A fitted model's guesses for possibly hypothetical materials (not calculations).

C14H12N4SbGe2 (No. 7) by ML-r2SCAN+rVV10 => electron effective mass along the c axis 4.4 mₑ
gamma-Li3PO4 by ML-DFT (r2SCAN) => electron effective mass along the c axis 0.62 mₑ
BSbSe4 (I222) by ML-r2SCAN+rVV10 => electron effective mass along the c axis 0.63 mₑ
Cl8 K5 La9 O20 (No. 38) by ML-DFT (r2SCAN) => electron effective mass along the c axis 2.66 mₑ
H3 La1 (No. 165) by ML-DFT (r2SCAN) => electron effective mass along the c axis 0.55 mₑ
Al2 Cl15 Dy3 I8 K7 Rb1 (No. 1) by ML-r2SCAN+rVV10 => electron effective mass along the c axis 4.0 mₑ
Hg1 Sb2 Si1 (No. 85) by ML-r2SCAN+rVV10 => electron effective mass along the c axis 0.243 mₑ
Al3 Be2 Cu1 Se9 Zn2 (No. 82) by ML-r2SCAN+rVV10 => electron effective mass along the c axis 0.241 mₑ
Cr1 Nb3 O24 V6 (No. 146) by ML-r2SCAN+U => electron effective mass along the c axis 1.81 mₑ
Cl8 Fe2 Y1 (No. 29) by ML-r2SCAN+U+rVV10 => electron effective mass along the c axis 26.2 mₑ
Cl13 Cs1 Fr3 Rb3 Tb2 (No. 167) by ML-r2SCAN+rVV10 => electron effective mass along the c axis 0.93 mₑ
Ba3Lu3BiO9 (Pnma) by ML-r2SCAN+U => electron effective mass along the c axis 1.66 mₑ
I1 Ru1 S1 (No. 62) by ML-r2SCAN+rVV10 => electron effective mass along the c axis 1.63 mₑ
Hg1 Mg1 P4 Si2 (No. 82) by ML-r2SCAN+rVV10 => electron effective mass along the c axis 0.52 mₑ
Au4 Rb6 Sb4 Sn1 Tl1 (No. 5) by ML-r2SCAN+rVV10 => electron effective mass along the c axis 0.62 mₑ
Ba1 Ca2 O8 P2 (No. 166) by ML-DFT (r2SCAN) => electron effective mass along the c axis 2.33 mₑ